Estimated by a model fitted to DFT

We ran surrogate r2SCAN+rVV10 on C2/m HgCdO2(11-1) on Pnnm CaBr2(100) and found that its work of separation W_sep is 0.53 J m⁻². We ran surrogate r2SCAN+rVV10 on the YAg(110) [Pm-3m]/Li2Se(110) [Fm-3m] interface (remark: this method failed a lab check: work of separation) and found that its work of separation W_sep is 0.86 J m⁻². When the Cu2S(102) [P43212]/MgBr2(0001) [P-3m1] interface is calculated with surrogate r2SCAN+rVV10, the work of separation W_sep is 0.23 J m⁻². When the TiGa3(101) [I4/mmm]/MnSb(10-10) [P63/mmc] interface is calculated with surrogate r2SCAN+rVV10, the work of separation W_sep is 1.94 J m⁻². When the ZrB2(11-20) [P6/mmm]/NbAs(103) [I41md] interface is calculated with surrogate r2SCAN+rVV10, the work of separation W_sep is 2.41 J m⁻². We ran surrogate r2SCAN+rVV10 on the Al3Sc(111)–V-terminated V3Si(111) interface (remark: this method has passed no lab check, and failed one on pairs that react) and found that its work of separation W_sep is 3.2 J m⁻². We ran surrogate r2SCAN+rVV10 on the Cu3Au(110) [Pm-3m]/MgSiN2(010) [Pna21] interface (remark: this method failed a lab check: work of separation) and found that its work of separation W_sep is 1.58 J m⁻². We ran surrogate r2SCAN+rVV10 on Pm-3m TiTc(111) on Cmcm TaB(001) and found that its work of separation W_sep is 5.07 J m⁻². When the NbB2(0001) [P6/mmm]/Li3Sb(111) [Fm-3m] interface is calculated with surrogate r2SCAN+rVV10 (remark: this method failed a lab check: work of separation), the work of separation W_sep is 1.65 J m⁻². We ran surrogate r2SCAN+rVV10 on the WN(0001) [P-6m2]/TaP(101) [I41md] interface and found that its work of separation W_sep is 5.05 J m⁻². We ran surrogate r2SCAN+rVV10 on the Zn(10-10) [P63/mmc]/Ta5B6(010) [Cmmm] interface and found that its work of separation W_sep is 3.19 J m⁻². We ran surrogate r2SCAN+rVV10 on the FeCo(110) [Pm-3m]/SrZrO3(100) [Pm-3m] interface (remark: this method failed a lab check: work of separation) and found that its work of separation W_sep is 1.37 J m⁻². When Ir(111) on MoSi2(110) (molybdenum disilicide structure) is calculated with surrogate r2SCAN+rVV10 (remark: this method has passed no lab check, and failed one on pairs that react), the work of separation W_sep is 4.63 J m⁻². We ran surrogate r2SCAN+rVV10 on Sr(001) on CeO2(110) (fluorite structure) (remark: this method failed a lab check: a work of adhesion's change between two substrates) and found that its work of separation W_sep is 2.15 J m⁻². We ran surrogate r2SCAN+rVV10 on the PtSn2(111) [Fm-3m]/Si3N4(0001) [P63/m] interface (remark: this method failed a lab check: work of separation) and found that its work of separation W_sep is 1.94 J m⁻². When the PtSn2(111) [Fm-3m]/LaBr3(10-10) [P63/m] interface is calculated with surrogate r2SCAN+rVV10 (remark: this method failed a lab check: work of separation), the work of separation W_sep is 0.35 J m⁻². When the KPrS2(0001) [R-3m]/BaTiF6(11-20) [R-3m] interface is calculated with surrogate r2SCAN+rVV10, the work of separation W_sep is 0.39 J m⁻². When Pm-3n Nb3Pt(110) on Fd-3m Lu2Sn2O7(110) is calculated with surrogate r2SCAN+rVV10 (remark: this method failed a lab check: work of separation), the work of separation W_sep is 3.19 J m⁻². We ran surrogate r2SCAN+rVV10 on the TiN(100) [Fm-3m]/TmIn3(100) [Pm-3m] interface and found that its work of separation W_sep is 1.38 J m⁻². We ran surrogate r2SCAN+rVV10 on the TaN(10-11) [P-62m]/RbCl(100) [Fm-3m] interface (remark: this method failed a lab check: work of separation) and found that its work of separation W_sep is 0.66 J m⁻². We ran surrogate r2SCAN+rVV10 on the Al(111) [Fm-3m]/HfTe2(0001) [P-3m1] interface and found that its work of separation W_sep is 0.43 J m⁻². When the LaRu2(110) [Fd-3m]/Cr3C(011) [Pnma] interface is calculated with surrogate r2SCAN+rVV10, the work of separation W_sep is 4.72 J m⁻². We ran surrogate r2SCAN+rVV10 on the Ti2AlN(0001) [P63/mmc]/Cs2S3(110) [Cmc21] interface (remark: this method failed a lab check: work of separation) and found that its work of separation W_sep is 1.45 J m⁻². We ran surrogate r2SCAN+rVV10 on the Pt3Sn(111)–B-terminated AlB2(0001) interface (remark: this method has passed no lab check, and failed one on pairs that react) and found that its work of separation W_sep is 2.27 J m⁻².